{"formula": "La₇Ni₆Sn₈Ir", "sg": "I4₁/amd", "xc": "ML-r²SCAN", "volume-specific absorption cross-section σ_abs/V of a small sphere in H₂O (700–1350 nm) [μm²/μm³]": 6.2}
{"formula": "Sc2Zn16Al", "sg": "R3m", "xc": "ML-r²SCAN", "volume-specific absorption cross-section σ_abs/V of a small sphere in H₂O (700–1350 nm) [μm²/μm³]": 4.0}
{"formula": "Te₂Pt₂RhS₄", "sg": "Pa3̄", "xc": "ML-r²SCAN", "volume-specific absorption cross-section σ_abs/V of a small sphere in H₂O (700–1350 nm) [μm²/μm³]": 5.7}
{"formula": "Rb₃Ce₃GeS₈", "sg": "R3̄m", "xc": "ML-r2SCAN+rVV10", "volume-specific absorption cross-section σ_abs/V of a small sphere in H₂O (700–1350 nm) [μm²/μm³]": 1.3}
{"formula": "BaSrNi₂Sn₆", "sg": "P4/mmm", "xc": "ML-r²SCAN", "volume-specific absorption cross-section σ_abs/V of a small sphere in H₂O (700–1350 nm) [μm²/μm³]": 3.9}
{"formula": "SbZn3", "sg": "P63/mmc", "xc": "ML-r²SCAN", "volume-specific absorption cross-section σ_abs/V of a small sphere in H₂O (700–1350 nm) [μm²/μm³]": 3.5}
{"formula": "Au3Cu13", "sg": "Amm2", "xc": "ML-r²SCAN", "volume-specific absorption cross-section σ_abs/V of a small sphere in H₂O (700–1350 nm) [μm²/μm³]": 1.9}
{"formula": "Pd₂Ga₂Pb", "sg": "P4/mbm", "xc": "ML-r²SCAN", "volume-specific absorption cross-section σ_abs/V of a small sphere in H₂O (700–1350 nm) [μm²/μm³]": 3.3}
{"formula": "Ti₃ON₃", "sg": "I4̄3m", "xc": "ML-r²SCAN", "volume-specific absorption cross-section σ_abs/V of a small sphere in H₂O (700–1350 nm) [μm²/μm³]": 10}
{"formula": "Sc₇Al₂₉Fe₇GePd₂", "sg": "P1", "xc": "ML-r²SCAN", "volume-specific absorption cross-section σ_abs/V of a small sphere in H₂O (700–1350 nm) [μm²/μm³]": 4.2}
{"formula": "Ti₅Ga₃S", "sg": "P6₃/mcm", "xc": "ML-r²SCAN", "volume-specific absorption cross-section σ_abs/V of a small sphere in H₂O (700–1350 nm) [μm²/μm³]": 4.7}
{"formula": "V₂YPt₄Al₃", "sg": "P4̄m2", "xc": "ML-r²SCAN", "volume-specific absorption cross-section σ_abs/V of a small sphere in H₂O (700–1350 nm) [μm²/μm³]": 4.7}